crystal	symmetry	system	method	remark	result
Zn5TeS4	I-4m2	(105) surface, from the bulk band edges	ML-HSE06	-	E$_{vac}$ − E$_{VBM}$ 5.86 eV
CeO$_2$(111) covered by NaErS$_2$(0001)	-	-	ML-r²SCAN+rVV10 with HSE06 band edges	4f levels left out	valence band offset ΔE$_v$ (positive if lower in the substrate) 2.25 eV
glassy Al$_{45}$Sb$_{18}$Te$_{37}$	-	-	ML-r²SCAN+rVV10	a learned potential made the glass	modulus of elasticity 41.2 GPa
B-terminated aluminium diboride-type ScB$_2$(0001) covered by Au(111)	-	-	ML-r²SCAN+rVV10	this method failed a lab check	W$_{sep}$ 2.90 J/m2
bismuth sesquioxide (Bi$_2$O$_3$)	C2/m, No. 12	neutral oxygen vacancy defect (VO), O-rich	ML-r²SCAN	-	formation energy E$_f$ 3.01 eV
AuTl$_2$Sn$_3$	Cm, No. 8	-	ML-HSE06	-	predicted energy gap 0.00 eV
MnZn$_3$CdTeSe$_3$S	P2$_1$/c, No. 14	-	ML-HSE06	-	predicted energy gap 2.20 eV
Cs$_3$LiF$_4$	P-4m2, No. 115	-	ML-r²SCAN+U and HSE06	-	optical permittivity ε$_{opt}$ 2.20
SnW2Se6	P3	-	ML-r²SCAN+rVV10	-	predicted energy gap 0.19 eV
Hf$_8$BGe$_3$N$_4$ (10-11) surface	R-3m, No. 166	-	ML-RPBE	-	DFT-RPBE adsorption energy E$_{ads}$ of S -2.47 eV
Zr	P63/mmc	dilute P solute	ML-r²SCAN	-	solution energy relative to the elemental solute -1.48 eV
magnesium germanium nitride (MgGeN$_2$)	I-42d, No. 122	erbium substituting for magnesium (ErMg)	ML-HSE06	further charges may be stable; 4f levels left out	(+/0) thermodynamic transition level above the valence band edge 3.93 eV
tetragonal BaTiO$_3$(100) covered by BaTe$_2$(101)	-	-	ML-r²SCAN+rVV10 with HSE06 band edges	-	valence band offset ΔE$_v$ (positive if lower in the substrate) 3.12 eV
Cu$_2$TePPbSe$_2$	Amm2, No. 38	-	ML-r²SCAN	-	formation energy -0.23 eV/atom
Hf$_2$Pd on a Ge(100) substrate	-	-	ML-r²SCAN with HSE06 band edges	this method failed a lab check	Schottky barrier to the conduction band 0.44 eV
Fe$_2$Co$_3$O$_8$	P-1, No. 2	-	ML-r²SCAN+U	without LO-TO splitting	top zone-centre optical mode 692 1/cm
amorphous As17S59Hf24	-	-	ML-r²SCAN with HSE06's shift	a learned potential made the glass; this method failed a lab check	predicted Tauc gap 2.30 eV
Bi3O4Br	Pnna	-	ML-r²SCAN	-	effective mass (holes) 3.08 m0
Ga5OAs4	Immm	neutral O vacancy, O-rich	ML-r²SCAN	-	formation energy E$_f$ 3.21 eV
CaSnO3	P63/mmc	-	ML-r²SCAN	without LO-TO splitting	top zone-centre optical mode 721 1/cm
KSmS$_2$	R-3m, No. 166	at 300 K	ML-r²SCAN+rVV10	-	lattice contribution to thermal conductivity in the isotopically pure limit 4.8 W/(m K)
single-layer BiOBr supported on Ti$_2$CCl$_2$	-	-	ML-r²SCAN+rVV10 with HSE06 band edges	this method failed a lab check	Schottky barrier to the conduction band -0.09 eV
Ba$_2$BiAlTe$_5$	Cmc2$_1$, No. 36	lead substituting for bismuth (PbBi)	ML-r²SCAN+rVV10 with HSE06 band edges	further charges may be stable	(+/0) thermodynamic transition level above the valence band edge 0.21 eV
Si$_2$S$_3$O$_{12}$	P1, No. 1	-	ML-r²SCAN+U	-	CBM effective mass 0.90 m0
Li$_3$ZrPa$_2$F$_{17}$	C2/c, No. 15	-	ML-r²SCAN	-	effective mass (holes) 13.9 m0
amorphous Ge37As15Sb18Te30	-	-	ML-r²SCAN+rVV10	a learned potential made the glass	formation energy per atom 0.10 eV/atom
CaCuCo2F8	No. 65	-	ML-r²SCAN	-	formation energy -2.59 eV/atom
SrSi on a ZnS(001) substrate	-	-	ML-r²SCAN with HSE06 band edges	this method failed a lab check	Schottky barrier to the conduction band 0.77 eV
AgCd$_2$AlSe$_4$ (101) surface	I-42m, No. 121	from the bulk band edges	ML-r²SCAN+rVV10	-	E$_{vac}$ − E$_{VBM}$ 5.91 eV
amorphous Ge12P4W84	-	-	ML-r²SCAN with HSE06's shift	a learned potential made the glass; this method failed a lab check	predicted Tauc gap 2.88 eV
scandium monoantimonide (ScSb)	Immm, No. 71	-	ML-HSE06	-	predicted energy gap 0.00 eV
Hf$_3$ZrC$_2$S$_2$	P-1, No. 2	neutral sulfur vacancy defect (VS), S-rich	ML-r²SCAN+rVV10	-	formation energy E$_f$ 4.34 eV